Estimated by a model fitted to DFT

- diamond (C), (Ge$_{\mathrm{C}}$–Na$_{\mathrm{i}}$) defect complex: ML-HSE06 binding energy (positive if they attract) (Ge_C(0) + Na_i(+1) → Ge_C–Na_i(+1)) -0.12 eV